Estimated by a model fitted to DFT

Q: What does ML-DFT-HSE06 give for the Sn$_{\mathrm{Al}}$–Cu$_{\mathrm{i}}$ center in theta-aluminium oxide [C2/m, #12]?
A: The complex binding energy (energy released on pairing) for neutral pair from neutral constituents is 2.48 eV.

Q: What does ML-predicted DFT-HSE06 give for the Al$_{\mathrm{Si}}$–F$_{\mathrm{C}}$ center in 4H-carborundum [P6$_3$mc, #186]?
A: The complex binding energy (energy released on pairing) for neutral pair from neutral constituents is 4.09 eV.

Task: estimate the surrogate DFT-HSE06 result for the Hf$_{\mathrm{Ga}}$–Sr$_{\mathrm{Ga}}$ center in monoclinic gallia.
Answer: complex binding energy (energy released on pairing) for Hf$_{\mathrm{Ga}}^{+1}$ + Sr$_{\mathrm{Ga}}^{0}$ -> (Hf$_{\mathrm{Ga}}$–Sr$_{\mathrm{Ga}}$)$^{+1}$ 0.23 eV